A (301)-oriented surface of scandium iron germanide (Sc2FeGe2) in P4/mbm, tetragonal was studied in ML-RPBE, where its adsorption energy of COOH by RPBE equals -1.87 eV.

Within ML-RPBE, a (10-2)-oriented surface of gold tantalum selenide (AuTaSe) in P2/m, monoclinic is found to have an adsorption energy of OOH by RPBE of 3.40 eV.